- melt-quenched amorphous Zn0.51Ga0.29Si0.2O1.34: ML-DFT-r2SCAN (remark: a learned potential made the glass) dielectric constant κ (static) 10.1
- melt-quenched amorphous Li0.65Bi0.35O0.85: ML-DFT-r2SCAN (remark: a learned potential made the glass) dielectric constant κ (static) 15.8
- amorphous Ir90Sc10 oxide: ML-DFT-r2SCAN (remark: a learned potential made the glass) dielectric constant κ (static) 14.7
- melt-quenched amorphous Mg0.82Y0.18O1.09: ML-DFT-r2SCAN (remark: a learned potential made the glass) dielectric constant κ (static) 12.1
- melt-quenched amorphous Se0.64Ga0.27Ge0.09: ML-DFT-r2SCAN (remark: a learned potential made the glass) dielectric constant κ (static) 10.8
- amorphous Si64Nb25B11 oxynitride with 31% N: ML-DFT-r2SCAN (remark: a learned potential made the glass) dielectric constant κ (static) 8.1
- melt-quenched amorphous Si0.58Ti0.42O2: ML-DFT-r2SCAN (remark: a learned potential made the glass) dielectric constant κ (static) 7.9
- melt-quenched amorphous Se0.54Mg0.4Te0.06: ML-DFT-r2SCAN (remark: a learned potential made the glass) dielectric constant κ (static) 12.0